A fitted model's guesses

When Na5LiY2F12 in R3, #146 is calculated with ML-DFT (r2SCAN) (remark: without LO-TO splitting), the highest zone-center phonon is 505 cm⁻¹.
We ran ML-DFT-PBEsol on CrPd16Si15 in Pmma, #51 and found that its bulk modulus is 177 GPa.
We ran ML-r2SCAN+rVV10 with HSE06 band edges on monolayer SnO supported on Au(110) (remark: this method failed a lab check) and found that its electron barrier is 1.6 eV.
When amorphous zirconium lanthanum aluminum oxide (La/(Zr+La+Al) = 0.16, Al/(Zr+La+Al) = 0.16) is calculated with ML-r2SCAN with HSE06's shift (remark: a learned potential made the glass; this method failed a lab check), the estimated Tauc gap is 5.3 eV.